KCl(110) covered by Na(110) by ML-r²SCAN+rVV10 with HSE06 band edges → n-SBH 1.2 eV
YOF(0001) covered by Hf(0001) by ML-r²SCAN+rVV10 with HSE06 band edges → n-SBH 2.0 eV
Nb2O5(100) covered by Ag(001) by ML-r²SCAN+rVV10 with HSE06 band edges → n-SBH 0.3 eV
Ag(111) on Cu2O(111) (cuprite structure) by ML-r²SCAN+rVV10 with HSE06 band edges → n-SBH 1.0 eV
CaMoO4(112) covered by Ru(0001) by ML-r²SCAN+rVV10 with HSE06 band edges → n-SBH 0.8 eV
InTaO4(010) covered by Ta(110) by ML-r²SCAN+rVV10 with HSE06 band edges → n-SBH 1.1 eV
MgTiO3(10−14) covered by Os(0001) by ML-r²SCAN+rVV10 with HSE06 band edges → n-SBH 1.4 eV
K-terminated KMgF3(001) covered by CuPd(110) by ML-r²SCAN+rVV10 with HSE06 band edges → n-SBH 5.6 eV
Na2O(110) covered by Ru(0001) by ML-r²SCAN+rVV10 with HSE06 band edges → n-SBH 0.8 eV
YAlO3(010) covered by Al3Sc(111) by ML-r²SCAN+rVV10 with HSE06 band edges → n-SBH 3.4 eV
rutile-type GeO2(100) covered by CuPd(110) by ML-r²SCAN+rVV10 with HSE06 band edges → n-SBH -0.1 eV
ZrSiO4(100) covered by NiAl(110) by ML-r²SCAN+rVV10 with HSE06 band edges → n-SBH 1.8 eV
LaPO4(010) covered by Pd(111) by ML-r²SCAN+rVV10 with HSE06 band edges → n-SBH 4.3 eV
LaGaO3(010) covered by Sb(0001) by ML-r²SCAN+rVV10 with HSE06 band edges → n-SBH 2.4 eV
WO3(−101) covered by Mo(110) by ML-r²SCAN+rVV10 with HSE06 band edges → n-SBH -0.1 eV
ZnAl2O4(001) covered by Ta(110) by ML-r²SCAN+rVV10 with HSE06 band edges → n-SBH 1.9 eV
corundum-type Al2O3(11−20) covered by K(110) by ML-r²SCAN+rVV10 with HSE06 band edges → n-SBH 2.0 eV
α-cristobalite-type SiO2(101) covered by Be(0001) by ML-r²SCAN+rVV10 with HSE06 band edges → n-SBH 4.5 eV
Ta(110) on MgWO4(010) (wolframite structure) by ML-r²SCAN+rVV10 with HSE06 band edges → n-SBH 0.5 eV
KBr(001) covered by Cd(0001) by ML-r²SCAN+rVV10 with HSE06 band edges → n-SBH 2.4 eV
SrO(110) covered by CuZn(110) by ML-r²SCAN+rVV10 with HSE06 band edges → n-SBH 1.7 eV
NaF(110) covered by CuPd(110) by ML-r²SCAN+rVV10 with HSE06 band edges → n-SBH 3.9 eV
MgSiN2(100) covered by Au(111) by ML-r²SCAN+rVV10 with HSE06 band edges → n-SBH 3.7 eV
quartz-type GeO2(0001) covered by Au(001) by ML-r²SCAN+rVV10 with HSE06 band edges → n-SBH 0.6 eV